CrS2Br7N3O datasheet
ML-estimated average volume per atom (typ.): 26.4 Å³/atom

CsAs7Se11 datasheet
ML-estimated thermal conductivity (typ.): 1.52 W/(m K)

Ni2AlFe datasheet
ML-estimated Debye temperature Θ_D (typ.): 410 K

rhombohedral FeScB2O6 (space group #148) datasheet
ML-estimated a lattice parameter (typ.): 4.40 ångströms

KPr0.1La0.9SnO4 datasheet
ML-estimated band gap energy (typ.): 4.42 electronvolts

K3H2OsO6 datasheet
ML-estimated band gap energy (typ.): 1.03 electronvolts

FH3K2O4Pt datasheet
ML-estimated average volume per atom (typ.): 13.40 Å³/atom

tetragonal O5Pr2PtSr (space group #117) datasheet
ML-estimated a lattice parameter (typ.): 6.7 ångströms

Ca0.98Mg0.987Fe0.01Mn0.002C2O6.021 datasheet
ML-estimated bulk modulus (typ.): 83 gigapascals

AlTl2Te4In datasheet
ML-estimated band gap energy (typ.): 0.91 electronvolts

CdH8Cl2O4 datasheet
ML-estimated average volume per atom (typ.): 11.36 Å³/atom

CsZr0.71W1.29O6 datasheet
ML-estimated band gap energy (typ.): 3.78 electronvolts